A fitted model's guesses for real and hypothetical materials (not calculations).

Within ML-DFT-r2SCAN, Ca2LaNi4Al2 (C2/m) is found to have a formation energy of -0.37 eV/atom.